A fitted model's guesses for known or invented materials (not first-principles results):

With ML-r²SCAN+rVV10, we obtain for Na4SiTe4 (P-43m) a κL (avg., isotopically pure, 300 K, r2SCAN-BTE) of 0.50 W m⁻¹ K⁻¹.